Estimated by a model fitted to DFT

| Crystal | Theory | Remark | Work of separation [J/m²] |
|---|---|---|---|
| cubic LaZn(110) deposited on cubic Lu₂O₃(110) | estimated r²SCAN+rVV10 | this method failed a lab check: work of separation | 2.14 |
| hexagonal Ti₂AlN(0001) deposited on rhombohedral Bi₄Te₃(01-15) | estimated r²SCAN+rVV10 | this method failed a lab check: work of separation | 2.73 |
| hexagonal BeO(11-20) deposited on cubic Mg₂Si(110) | estimated r²SCAN+rVV10 | - | 0.37 |
| cubic Li(111) deposited on hexagonal TaSi₂(0001) | estimated r²SCAN+rVV10 | - | 2.17 |
| Fm-3m Co2FeAl(111) on I-42d AgAlSe2(110) | estimated r²SCAN+rVV10 | this method failed a lab check: work of separation | 2 |
| monoclinic TaSe₃(001) deposited on cubic K₂PtCl₆(110) | estimated r²SCAN+rVV10 | this method failed a lab check: work of separation | 0.21 |
| F-43m TmNiSb(110) on Pnma GeS(100) | estimated r²SCAN+rVV10 | - | 1.14 |
| Fd-3m SrPd2(100) on Fm-3m Pd(100) | estimated r²SCAN+rVV10 | - | 3.1 |
| cubic ZrRu(100) deposited on cubic TaIr₃(100) | estimated r²SCAN+rVV10 | - | 5.33 |
| trigonal Zr₅Te₆(11-20) deposited on trigonal ZrTe₂(0001) | estimated r²SCAN+rVV10 | - | 0.69 |
| orthorhombic PtF₄(100) deposited on rhombohedral MoS₂(0001) | estimated r²SCAN+rVV10 | - | 0.49 |
| cubic ThTe(111) deposited on cubic Li(111) | estimated r²SCAN+rVV10 | - | 1.11 |
| cubic Nb₃Pt(110) deposited on tetragonal GeO₂(100) | estimated r²SCAN+rVV10 | this method failed a lab check: work of separation | 4.31 |
| cubic TiTc(110) deposited on monoclinic ZnSiO₃(110) | estimated r²SCAN+rVV10 | this method failed a lab check: work of separation | 2.05 |
| rhombohedral Sb(0001) deposited on hexagonal NbGe₂(0001) | estimated r²SCAN+rVV10 | - | 1.14 |
| Pm-3m LaPd3(110) on Im-3m V(110) | estimated r²SCAN+rVV10 | - | 4.16 |